Values estimated by a neural network for possibly hypothetical materials (not first-principles results)

[ML-r2SCAN meta-GGA] BaZr2BeSi4O14 in P1, #1, (1 2 1) surface plane: surface energy γ = 1.16 J/m^2
[ML-r2SCAN+rVV10] non-crystalline 41SnO2-23ZnO-20SiO2-16HfO2 (mol%) (remark: a learned potential made the glass): Young's modulus of elasticity = 110 GPa
[ML-r2SCAN+rVV10] Au (001)–V-terminated V2AlC (0001) interface (remark: this method failed a lab check): interface separation energy = 4.33 J/m^2
[ML-r2SCAN meta-GGA] non-crystalline 74.2SrO-25.8La2O3 (mol%) (remark: a learned potential made the glass): ε(0) = 17.9
[ML-r2SCAN meta-GGA] Ni2VPuO6 in Fm-3m: hole effective mass m_h* = 5.0 m_0
[ML-r2SCAN+U+rVV10 and HSE06] Rb2NaNi2F7 in I4/mmm: ε(0) = 6.41
[an ML model of a dielectric-dependent hybrid + spin-orbit coupling] interface of β-Al0.75In0.5Ga0.75O3 with β-AlIn0.5Ga0.5O3 on a (−201) β-Al0.25Ga1.75O3 substrate (remark: this method failed a lab check): ΔE_v (first layer relative to the second layer) = 0.07 eV
[ML-r2SCAN+rVV10] ML BiOBr supported on Os (0001): work of separation without relaxation = 0.50 J/m^2
[ML-r2SCAN meta-GGA] TiSnTe4 in P2/m: ρ(300 K) = 97 μΩ·cm
[ML-r2SCAN+rVV10] amorphous Te68La32 oxide (remark: a learned potential made the glass): density = 5.60 g cm⁻³
[ML-r2SCAN and r2SCAN+rVV10] CsRbGa2Br8 in R-3, #148: ε(0) = 5.52
[ML-r2SCAN meta-GGA] Mg14Ni8OsW7 in Fm-3m: formation energy from the elements = 0.06 eV atom⁻¹
[ML-r2SCAN+rVV10] MgHgBa2S4 in P-1, #2, (0 1 0) surface plane, from the bulk band edges: ionization energy = 5.30 eV
[ML-r2SCAN meta-GGA] Li2SiO3 in Cmc2_1, #36 (remark: without LO-TO splitting): top zone-centre optical mode = 1032 cm^-1
[ML-r2SCAN+rVV10 with HSE06 band edges] film of R-3m PtCoO2 (0001) on Pnma GeSe (100) (remark: this method failed a lab check): Schottky barrier to the conduction band = 0.26 eV
[ML-r2SCAN meta-GGA] La3CuTiS7 in P6_3, #173, (10-12) surface plane: ionization energy = 4.50 eV
[ML-r2SCAN meta-GGA] LaSi2 on top of diamond (111): interfacial energy σ = 2.86 J/m^2
[ML-r2SCAN meta-GGA] Fr2LuAgF6 in Fm-3m, #225, (3 3 1) surface plane: ionization energy = 5.37 eV
[ML-r2SCAN meta-GGA] HfNiRhAu in Pmmm, #47: bare plasma frequency ω_pl = 2.52 eV
[ML-HSE06 hybrid DFT] La3Nb4B12Au9O46 in Cc, #9: predicted band gap = 3.10 eV
[ML-r2SCAN+rVV10] non-crystalline Hf0.38La0.33Al0.29O0.692N0.665 (remark: a learned potential made the glass): density = 6.92 g cm⁻³
[ML-r2SCAN meta-GGA] MnGeOSe in P4/nmm, #129, (1 1 0) surface plane: ionization energy = 4.73 eV
[ML-r2SCAN with hybrid band edges] amorphous Ga0.8Sr0.2O1.4/InAs stack (remark: a learned potential made the glass; this method failed a lab check): ΔE_c (insulator relative to the semiconductor) = 1.75 eV
[ML-r2SCAN meta-GGA] Ca3YGa4 in P4/mmm, #123, (1 1 1) surface plane: work function φ = 3.27 eV